Crystal	Symmetry	Theory	Imaginary part of the interband dielectric function at 1.25 eV
Mg5Mn6V2Pt4Rh2	P4/mmm	ML-r2SCAN	31.1
Y5AgRh6	C2/m	ML-r2SCAN	29.1
Sc6Ta4Cu3Si4W	R3m	ML-r2SCAN	29.1
Hf4Zn3Sn4Pt	P4/mnc	ML-r2SCAN	29.6
ScTa5AlGa4Mo6	Pmmn	ML-r2SCAN	31.8
Sn5Bi3	I41/acd	ML-r2SCAN+rVV10	63
DyCoGe	Pnma	ML-r2SCAN	23.1
Hf2O	C2/m	ML-r2SCAN	19.6
Ni2InAl3	Cmmm	ML-r2SCAN	19.9
Hf2IN	P63/mmc	ML-r2SCAN	25.7
BaNb2Si4	I4/mmm	ML-r2SCAN	21.9
CrZr9Ag2	P4/mmm	ML-r2SCAN	43.1